Machine-learning estimates for materials that may not exist.

At the ML-r2SCAN meta-GGA level, Ge$_3$P$_4$ (Fdd2) shows an electronic band gap at the r2SCAN level without SOC of 0.7 eV. According to ML-r2SCAN meta-GGA, Gd$_2$Ba$_4$O$_9$C (Cm) has an electronic band gap at the r2SCAN level without SOC of 3.6 eV. At the ML-r2SCAN meta-GGA level, AlPbKF$_6$ (C2) shows an electronic band gap at the r2SCAN level without SOC of 5.9 eV. At the ML-r2SCAN meta-GGA level, RaTeS$_2$ (P$\bar{4}$2$_1$m) shows an electronic band gap at the r2SCAN level without SOC of 1.5 eV. According to ML-r2SCAN meta-GGA, CoThSb (F$\bar{4}$3m) has an electronic band gap at the r2SCAN level without SOC of 0.8 eV. According to ML-r2SCAN meta-GGA, TaCsOCl$_4$ (C2/m) has an electronic band gap at the r2SCAN level without SOC of 3.2 eV. At the ML-r2SCAN meta-GGA level, AgCsH$_2$ (I$\bar{4}$2d) shows an electronic band gap at the r2SCAN level without SOC of 2.9 eV. According to ML-r2SCAN meta-GGA, Be$_3$ZnCsF$_9$ (P$\bar{6}$c2) has an electronic band gap at the r2SCAN level without SOC of 7.0 eV. According to ML-r2SCAN meta-GGA, TaCa$_4$LiNa$_2$O$_8$ (R$\bar{3}$c) has an electronic band gap at the r2SCAN level without SOC of 4.6 eV. According to ML-r2SCAN meta-GGA, NbO$_5$As (P4/n) has an electronic band gap at the r2SCAN level without SOC of 3.8 eV. According to ML-r2SCAN meta-GGA, Bi$_2$SnPo$_4$ (R$\bar{3}$m) has an electronic band gap at the r2SCAN level without SOC of 0.3 eV. According to ML-r2SCAN meta-GGA, Al$_2$Sc$_2$RbH$_8$N$_7$ (Cm) has an electronic band gap at the r2SCAN level without SOC of 3.3 eV. At the ML-r2SCAN meta-GGA level, SrS2F10 (C2/c) shows an electronic band gap at the r2SCAN level without SOC of 5.1 eV. According to ML-r2SCAN meta-GGA, Ge14H18O8 (P21) has an electronic band gap at the r2SCAN level without SOC of 2.9 eV. At the ML-r2SCAN meta-GGA level, V$_2$AcCsO$_7$ (P4/mmm) shows an electronic band gap at the r2SCAN level without SOC of 3.0 eV. According to ML-r2SCAN meta-GGA, Pb$_2$PaUNa$_2$O$_9$ (Pna2$_1$) has an electronic band gap at the r2SCAN level without SOC of 1.8 eV. According to ML-r2SCAN meta-GGA, Mg15Sn16GeP32 (I-4) has an electronic band gap at the r2SCAN level without SOC of 0.7 eV. According to ML-r2SCAN meta-GGA, BaAg2SiSe3O (P1) has an electronic band gap at the r2SCAN level without SOC of 1.0 eV. According to ML-r2SCAN meta-GGA, CoCeF$_6$ (R$\bar{3}$) has an electronic band gap at the r2SCAN level without SOC of 1.0 eV. At the ML-r2SCAN meta-GGA level, B6 H2 O11 Zn1 (C2/c) shows an electronic band gap at the r2SCAN level without SOC of 6.3 eV. At the ML-r2SCAN meta-GGA level, S12H8Cl6Se2 (Cm) shows an electronic band gap at the r2SCAN level without SOC of 2.0 eV. According to ML-r2SCAN meta-GGA, BaNaP$_3$O$_9$ (P2$_1$2$_1$2$_1$) has an electronic band gap at the r2SCAN level without SOC of 6.3 eV. According to ML-r2SCAN meta-GGA, ScSeI (Pmmn) has an electronic band gap at the r2SCAN level without SOC of 1.6 eV. According to ML-r2SCAN meta-GGA, Sr$_3$O$_6$S (P2$_1$/c) has an electronic band gap at the r2SCAN level without SOC of 4.0 eV.